Surrogate-model predictions

ML-estimated HSE gives the Sn–Cl complex (Sn_C–Cl_C) in 4H-carborundum an E_bind (Fermi energy at the valence band edge, positive means attraction) of -0.79 eV.

ML-estimated HSE predicts that Na on Si's site next to interstitial vanadium (V, which isn't a vacancy) in HfSiO4 (I41/amd) (remark: shallow levels aren't counted) has a (+3/+2) CTL above the VBM of 0.16 eV.

estimated HSE gives the Sn–C complex (Sn_Al–C_O) in sapphire (aluminum(III) oxide) an E_bind (C_O′ + Sn_Al^{•} ⇌ (C_O–Sn_Al)^{×}, positive means attraction) of 1.76 eV.

ML-HSE predicts that the Hf–Ti complex (Hf_i–Ti_Hf) in baddeleyite-type hafnium(IV) oxide (remark: shallow levels aren't counted) has a (+4/+3) CTL above the VBM of 2.73 eV.

ML-predicted HSE gives Li on Zn's site next to interstitial Cl in wurtzite ZnO (P63mc) an E_bind (neutral pair from neutral constituents, positive means attraction) of 3.54 eV.

estimated HSE predicts that Ga on Zn's site next to P on Ga's site in InGaZnO4 (P2/m) (an ordered alloy) (remark: shallow levels aren't counted) has a (+3/+1) CTL below the CBM of 0.47 eV.

surrogate r²SCAN gives the I–vacancy pair moving on the O sublattice in tetragonal tin(II) oxide (No. 129) (+1 charge state) a migration barrier of 2.15 eV.

surrogate r²SCAN gives the Co–vacancy pair moving on the Si sublattice in C54 titanium disilicide (No. 70) a migration barrier of 1.36 eV.

estimated r²SCAN gives the Be–vacancy pair moving on the Zn sublattice in zinc-blende ZnS (No. 216) (-2 charge state) a migration barrier of 1.6 eV.

ML-HSE gives the Hf–vacancy pair moving on the Cd sublattice in zinc-blende cadmium(II) telluride (No. 216) (-2 charge state) a migration barrier of 1.44 eV.

ML-estimated HSE predicts that the Fe–vacancy pair moving on the C sublattice in diamond-cubic carbon (No. 227) (+3 charge state) has a migration barrier of 8.55 eV.

surrogate HSE predicts that the Sc–Li complex (Sc_Ga–Li_Ga) in monoclinic gallium sesquioxide has an E_bind (Li_Ga′ + Sc_Ga^{×} ⇌ (Li_Ga–Sc_Ga)′, positive means attraction) of 0.14 eV.

ML-estimated HSE gives Fe on In's site next to interstitial H in zinc-blende InP (F-43m) an E_bind (neutral pair from neutral constituents, positive means attraction) of 1.67 eV.

ML-r²SCAN predicts that W migration by the vacancy mechanism in NiSi2 (Fm-3m) (fluorite-type, on Si's site, paired with a vacancy of Si) has a migration barrier of 2.01 eV.

ML-estimated HSE gives the Zn–Al complex (Zn_Ge–Al_Ge) in diamond-cubic germanium (No. 227) an E_bind (Al_Ge′ + Zn_Ge′′ + h⁺ ⇌ (Al_Ge–Zn_Ge)′′, positive means attraction) of -0.41 eV.

surrogate HSE gives the Y–Fe complex (Y_Ga–Fe_Ga) in wurtzite gallium mononitride (No. 186) (remark: shallow levels aren't counted) a (+1/0) CTL above the VBM of 0.06 eV.

ML-estimated HSE predicts that the Y–C complex (Y_B–C_B) in cubic boron nitride has an E_bind (Fermi energy at the conduction band edge, positive means attraction) of 1.19 eV.

estimated HSE predicts that Mg on B's site next to W on B's site in cubic BAs (F-43m) has an E_bind (Mg_B′ + W_B^{×} ⇌ (Mg_B–W_B)′, positive means attraction) of 0.15 eV.

ML-HSE gives the In–F complex (In_Ti–F_O) in rutile (titanium(IV) oxide) an E_bind (F_O^{×} + In_Ti′ ⇌ (F_O–In_Ti)′, positive means attraction) of 0.13 eV.

ML-predicted HSE gives the In–As complex (In_Ga–As_Ga) in cubic gallium monoarsenide (remark: shallow levels aren't counted) a (+2/+1) CTL above the VBM of 0.46 eV.

ML-estimated HSE gives the Na–Be complex (Na_i–Be_i) in diamond cubic elemental silicon (No. 227) an E_bind (Fermi energy at mid-gap, positive means attraction) of 0.41 eV.

ML-predicted HSE gives interstitial Cl next to interstitial Cu in zinc-blende GaP (F-43m) an E_bind (Cl_i^{×} + Cu_i^{•} ⇌ (Cl_i–Cu_i)^{•}, positive means attraction) of 0.41 eV.

ML-estimated HSE gives the Ni–Al complex (Ni_i–Al_In) in bixbyite diindium trioxide (No. 206) an E_bind (Fermi energy at mid-gap, positive means attraction) of 0.45 eV.

ML-predicted HSE predicts that the Se–P complex (Se_O–P_Si) in low quartz (silicon(IV) oxide) (remark: shallow levels aren't counted) has a (+2/+1) CTL above the VBM of 0.11 eV.